Estimates, from a fitted model

For each compound: ML-estimated mean atomic volume [Å³]; ML-estimated melting point [kelvin]; ML-estimated bulk modulus [GPa]; ML-estimated hardness [GPa]; ML-estimated thermal conductivity [W/(m K)]
K2NaSc0.99Ti0.01F6 = 15.18 1201 41.1 1.9 2.47
YbZr3In12 = 23.0 1272 73 2.0 22.6
Ba4Fe3Cu2F21 = 13.92 1064 50 2.9 1.53
NaFeReBiO7 = 13.01 1131 78 4.4 1.53
Lu4.8Al0.2GaS9 = 22.2 1683 79 4.6 1.88
YCoSn0.4Br0.6 = 21.5 1452 64 4.4 2.21
Be12O = 8.07 1823 131 13 63
Na2CaW2O8 = 14.04 1188 54 3.7 1.76
Nb4Cr2Ir2O17 = 11.01 1770 210 12 3.94
La2NiP2O = 19.35 1806 103 5.3 3.94
RbYb3F10 = 14.20 1353 62 3.7 1.92
Mg2HfF8(H2O)6 = 8.97 608 40.1 1.7 1.69
KLiSrSi4O11 = 13.67 1420 63 5.9 1.64
GaKO8W2 = 16.49 1269 37.2 5.0 2.70
LiTi2CoCl11 = 23.6 548 17.2 1.5 0.85
N(As2Rh3)2 = 14.13 1399 191 6.7 6.5